Estimated by a model fitted to DFT

crystal	functional	remark	ideal work of separation [J/m²]
P6$_3$/mmc VP(10$\bar{1}$0)/Pna2$_1$ BeSiN$_2$(010) interface	estimated r2SCAN+rVV10	this method failed a lab check: work of separation	1.2
C2/c BiVO$_4$(010)/Pna2$_1$ MgSiN$_2$(010) interface	estimated r2SCAN+rVV10	-	2.13
I4/mcm Ni$_2$B(110)/Pm$\bar{3}$m TmAu(110) interface	estimated r2SCAN+rVV10	-	3.64
P6$_3$/mmc Ti$_2$InN(10$\bar{1}$0)/Cmcm Zr$_3$AlN(010) interface	estimated r2SCAN+rVV10	-	1.9
P6$_3$/mmc Hf(10$\bar{1}$0)/Fm$\bar{3}$m LaSb(100) interface	estimated r2SCAN+rVV10	-	2
Cmc2$_1$ WP$_2$(010)/Pm$\bar{3}$m LuMg(100) interface	estimated r2SCAN+rVV10	-	3.91
Fd$\bar{3}$m YNi$_2$(111)/R$\bar{3}$m PtCoO$_2$(11$\bar{2}$0) interface	estimated r2SCAN+rVV10	-	4.19
Fm$\bar{3}$m TiC(100)/Pm$\bar{3}$m PrCd(100) interface	estimated r2SCAN+rVV10	-	2.15
P4/mbm V$_3$B$_2$(100)/P4/nmm PrOBr(001) interface	estimated r2SCAN+rVV10	this method failed a lab check: work of separation	0.89
P6$_3$/mmc Li$_3$P(0001)/R$\bar{3}$ CrBr$_3$(0001) interface	estimated r2SCAN+rVV10	-	0.37
Fm$\bar{3}$m Co$_2$MnSi(111)/R$\bar{3}$m Ca$_2$AsI(0001) interface	estimated r2SCAN+rVV10	this method failed a lab check: work of separation	0.71
P6/mmm CoSn(10$\bar{1}$0)/Im$\bar{3}$m Cr(110) interface	estimated r2SCAN+rVV10	-	3.36
P4/mbm Mo$_3$B$_2$(100)/Ima2 Sr$_2$In$_2$O$_5$(100) interface	estimated r2SCAN+rVV10	this method failed a lab check: work of separation	4.23
Fm$\bar{3}$m TiC(100)/Fd$\bar{3}$m Lu$_2$Ti$_2$O$_7$(100) interface	estimated r2SCAN+rVV10	this method failed a lab check: work of separation	0.99
Pnma Ru$_2$Si(100)/Pnma Pt$_2$Ge$_3$(100) interface	estimated r2SCAN+rVV10	-	4.06
Fm$\bar{3}$m Ag(100)/Pbcn Mo$_2$C(101) interface	estimated r2SCAN+rVV10	-	2.61
R$\bar{3}$c LaAlO$_3$(11$\bar{2}$0)/Cmcm CaPtO$_3$(110) interface	estimated r2SCAN+rVV10	-	3.78
Fm$\bar{3}$m Co$_2$MnSi(110)/Fm$\bar{3}$m HfC(100) interface	estimated r2SCAN+rVV10	-	2.53
Pca2$_1$ PtGeSe(100)/P$\bar{4}$m2 AlInAs$_2$(001) [zincblende (100)] interface	estimated r2SCAN+rVV10	-	1.14
P63/mmc ScTe(10-13) on Fd-3m Ge(111)	estimated r2SCAN+rVV10	this method failed a lab check: work of separation	1.93
P$\bar{3}$m1 Ta$_2$C(0001)/Fm$\bar{3}$m PtSn$_2$(111) interface	estimated r2SCAN+rVV10	-	2.71
I41md TaAs(001) on P63/mcm Ta5N6(10-10)	estimated r2SCAN+rVV10	-	4.04
P63mc CdS(0001)A on F-43m AlAs(111)A	estimated r2SCAN+rVV10	-	1.41
R$\bar{3}$ CaSnF$_6$(11$\bar{2}$0)/F$\bar{4}$3m LuNiSb(110) interface	estimated r2SCAN+rVV10	-	1.25